compound, space group, functional, shear modulus μ [GPa]
Rh3Ir2Pt3, Immm, ML-r²SCAN, 147